Estimated by a model fitted to DFT

With estimated HSE06, we obtain for a Sn vacancy beside Ta replacing a Sn atom in litharge-type SnO a binding energy (positive if they attract) (Ta_Sn(+1) + v_Sn(-2) → Ta_Sn–v_Sn(-1)) of 0.69 eV.
Calculations on a complex of a phosphorus atom occupying a gallium site and silicon at a gallium site in wurtzite GaN with estimated HSE06 yield an energy gain upon P_Ga(+2) + Si_Ga(+1) → P_Ga–Si_Ga(+3) of -0.94 eV.
Calculations on a complex of Cu on the Zn sublattice and Cu substituting for Zn at nearest-neighbour separation in wurtzite ZnO (space group P63mc) with estimated HSE06 yield a binding energy (positive if they attract) (between neutral defects) of 0.19 eV.
With ML-estimated HSE06, we obtain for the Ge_In-F_i pair in InGaZnO4 (space group P2/m) (an ordered alloy) a binding energy (positive if they attract) (Fermi level at the conduction band's bottom) of 0.38 eV.
Calculations on the 1NN complex of a single W atom replacing Zr with a single C interstitial in baddeleyite (ZrO2) with estimated HSE06 yield an association energy for W_Zr(+2) + C_i(+4) → W_Zr–C_i(+6) of -1.18 eV.
Calculations on Y at a site normally held by Ti and substitutional C on the O site side by side in anatase TiO2 (space group I41/amd) with ML-HSE06 yield a binding energy with pair and constituents neutral of 2.59 eV.
With ML-predicted HSE06, we obtain for Mg on Si's site next to interstitial Cu in low quartz (SiO2) a binding energy (positive if they attract) (Mg_Si(-2) + Cu_i(+1) → Mg_Si–Cu_i(-1)) of 2.9 eV.
With estimated HSE06, we obtain for a nearest-neighbor pair of a Li atom at an interstitial site and As at a Ge site in diamond-cubic Ge (space group Fd-3m) a binding energy with pair and constituents neutral of 0.05 eV.